These calculated values have been blurred a little, so none is exact.

Approximate HSE06 binding energy Eb (positive = bound) for neutral defects for a Si_C-Vac_C pair in carbon (C) (Fd-3m): about 4.9 eV.
The binding energy Eb (positive = bound) for neutral defects for a S_Ge-S_Ge pair in germanium (Ge), according to approximate HSE06, is 1.4 eV.
The approximate HSE06 number for the binding energy Eb (positive = bound) for neutral defects of a Be_Ga-S_As pair in gallium arsenide (GaAs) is about 1.5 eV.
Our approximate HSE06 estimate of the binding energy Eb (positive = bound) for neutral defects for Ca on Al's site next to Ga on Al's site in wurtzite AlN (P63mc) is 0.8 eV.
